Neural-network predictions for real and hypothetical materials (not first-principles results).

With ML-r2SCAN meta-GGA, we obtain for ZnZr<sub>8</sub>C<sub>4</sub> [I4/mmm, No. 139] an elastic constant C<sub>12</sub> of 81 GPa.